Rough figures, taken from calculations and perturbed at random

compound; symmetry; system; functional; remark; result
SiC; P63mc; Ag_i^+1, 4H; approximate r2SCAN; -; migration enthalpy (within the (0 0 1) plane) 0.65 eV
monoclinic HfO2; -; nearest-neighbour pair of substitutional Al on the Hf site and the Ba_Hf substitutional defect; approximate HSE06; "the host may rearrange around Al_Hf–Ba_Hf(0); the host may rearrange around Ba_Hf(0)"; E_B (neutral) 2.04 eV
InGaZnO4; P2/m; Li_Zn substitution paired with a V_Ga vacancy, an ordered alloy; approximate HSE06; "the host may rearrange around Li_Zn–v_Ga(+1); Li_Zn–v_Ga can rearrange into a lower defect; the host may rearrange around v_Ga(0); v_Ga can rearrange into a lower defect"; binding energy of the pair in charge state +1 1.94 eV
α-quartz SiO2; P3221; P on Si's site next to Sn on Si's site; approximate HSE06; the host may rearrange around P_Si–Sn_Si(-1); ε(0/-1) above the valence band maximum 5.17 eV
beta-Ga2O3; -; N replacing an O atom; approximate HSE06; -; ε(0/-1) measured down from the conduction band edge 1.46 eV
alpha-Al2O3; R-3c; complex of N substituting for O and a single Ga atom replacing Al at nearest-neighbour separation; approximate HSE06; -; (+2/+1) level measured from the valence band maximum 1.39 eV
alpha-quartz GeO2; -; vacancy on the O sublattice paired with the P-on-Ge substitution at nearest-neighbour distance; approximate HSE06; -; reaction energy gain for P_Ge(+1) + v_O(0) → P_Ge–v_O(+1) -1.16 eV
wurtzite GaN; -; V_Ga defect with an interstitial H atom as its nearest neighbour; approximate HSE06; -; charge-neutral pair binding energy 4.97 eV
La2O3; -; H interstitial [-1], hexagonal; approximate r2SCAN; -; kinetic barrier to long-range diffusion (within the (0 0 1) plane) 0.83 eV
wurtzite AlN; -; Ge on Al's site next to interstitial H; approximate HSE06; -; binding energy of the pair in charge state +2 -0.64 eV
HfZrO4; Pc; Al on the Zr sublattice and Al on the Zr sublattice side by side, an ordered alloy; approximate HSE06; "the host may rearrange around Al_Zr–Al_Zr(0); the host may rearrange around Al_Zr(+1)"; equilibrium binding energy at the host's own trapped hole's level 1.37 eV
In2O3; Ia-3; Zr_In bound to a nearest-neighbour In vacancy in the -2 charge state, bixbyite; approximate HSE06; -; long-range migration barrier (in all three dimensions) 2.77 eV